# Machine-learning estimates for possibly hypothetical materials (not simulated directly)

1. non-crystalline SiO2-Al2O3-Y2O3 (molar ratio 69.3:24.2:6.5): ML-r2SCAN (remark: a learned potential made the glass) predicted electronic band gap taking tail states into account 4.60 eV
2. Rb4CdF6 [Ima2]: ML-r2SCAN (remark: without LO-TO splitting) ω_max(Γ) 364 cm-1
3. (110)-oriented Ga2InRh2 surface [No. 127]: ML-r2SCAN work function Φ 4.35 eV
4. H-terminated diamond(110) with a VAu2 overlayer: ML-r2SCAN specific interface energy γi 0.02 J/m2
5. IrTl2HfO5 [No. 4], V_Ir^× defect, Ir-rich: ML-r2SCAN formation enthalpy 1.24 eV
6. Bi11SbF36 [No. 2]: ML-r2SCAN hole effective mass 11.1 mₑ
7. Ga3NaSb4 [No. 123], V_Sb^× defect, Sb-rich: ML-r2SCAN+rVV10 formation enthalpy 0.75 eV
8. a-SiO2/a-HfO2 (oxide layer: 75% La + 25% Ti): ML-r2SCAN (remark: a learned potential made the glass; this method failed a lab check; the HfO2 is largely crystalline) shift in threshold voltage -0.496 V